Values estimated by a neural network for known or invented materials:

We ran ML-r²SCAN+rVV10 with HSE06 band edges on α-In$_2$Se$_3$ monolayer (octahedral In down) on a Mg(0001) electrode (remark: this method failed a lab check) and found that its electron barrier is -0.3 eV.
We ran ML-DD-RSH-CAM on Li$_\text{Ca}$ in CaMnHf$_2$Se$_6$ (P2/m) (remark: further charges may be stable) and found that its transition level above valence band (0/-1) is 0.1 eV.
We ran ML-DFT (r2SCAN) on MgNi$_4$Sb (C2/m) and found that its shear modulus is 49 GPa.
We ran ML-r²SCAN+rVV10 on the (100) surface of BaSr3Y3Sb9S4 (C2/c) and found that its surface energy is 0.6 J/m2.